formula, space group, method, remark, result
amorphous Sb39Ta33Al28 oxide, -, ML-hybrid DFT (HSE06), a learned potential made the glass, estimated band gap including tail states 4.34 eV
Li6Mn2Sn3S11, Cmc21, ML-DFT (r2SCAN), -, bulk modulus B_0 36.9 GPa